amorphous Si74Fe18Al8 oxynitride with 54% N by ML-r²SCAN+rVV10 (remark: a learned potential made the glass) -> material density 3.16 g/cm3
lanthanum sulfide (La2S3) (No. 11), at 300 kelvin by ML-r²SCAN+rVV10 -> isotopically pure lattice thermal conductivity 2.18 W/(m·K)